Learned estimates of DFT results for known or invented materials (not first-principles results).

We ran ML-DFT (r2SCAN) on a (10-13)-oriented trigonal Ag3I2Br surface [P-3m1] and found that its surface energy γ is 0.12 J m-2.

We ran ML-DFT (r2SCAN) on a (120)-oriented orthorhombic SeMnH4Br surface [Pbca] and found that its surface energy γ is 0.10 J m-2.

We ran ML-DFT (r2SCAN) on a (211)-oriented cubic BaNi2P8 surface [Fm-3m] and found that its surface energy γ is 0.48 J m-2.

When a (10-11)-oriented rhombohedral PbSe surface [R3m] is calculated with ML-DFT (r2SCAN), the surface energy γ is 0.31 J m-2.

We ran ML-DFT (r2SCAN) on a (02-21)-oriented rhombohedral Cr4Ga5Fe6Sb5W10 surface [R3] and found that its surface energy γ is 2.20 J m-2.

When a (110)-oriented monoclinic Sr2HgIn3 surface [Cm] is calculated with ML-DFT (r2SCAN), the surface energy γ is 0.67 J m-2.

When a (010)-oriented monoclinic Cr2GeO5 surface [C2/c] is calculated with ML-DFT (r2SCAN), the surface energy γ is 1.69 J m-2.

We ran ML-DFT (PBEsol) on a (11-20)-oriented trigonal Hf15Al6Ir3CS2 surface [P-3m1] and found that its surface energy γ is 2.00 J m-2.